These calculated values have been blurred a little, so none is exact

approximate HSE06 run on alpha-quartz germania (space group P3_121, No. 152), defect pair of aluminum on the germanium site and aluminum on the germanium site (Al_Ge–Al_Ge) (remark: the host may rearrange around Al_Ge–Al_Ge(+1); a lower state of Al_Ge–Al_Ge(+1) may be missing) finished: transition level above valence band (+1/-1) = 1.4 eV
approximate HSE06 run on beta-gallium(III) oxide, defect pair of germanium on the gallium site and hafnium on the gallium site (Ge_Ga–Hf_Ga) (remark: at or just beyond a band edge in HSE06) finished: transition level above valence band (+2/0) = 3.86 eV
approximate HSE06 run on monoclinic HfO2 (space group P21/c), Al on Hf's site next to Nb on Hf's site finished: transition level above valence band (0/-1) = 4.07 eV
approximate HSE06 run on zincblende gallium arsenide (space group F-43m, No. 216), defect pair of silicon on the arsenic site and zinc on the gallium site (Si_As–Zn_Ga) finished: transition level above valence band (-1/-2) = 0.55 eV